Within ML-r2SCAN+rVV10, Al2ZnTe3S in I4/mmm (temperature: 300) is found to have an isotopically pure average lattice thermal conductivity at 300 K (r2SCAN, BTE) of 4.7 W/(m K).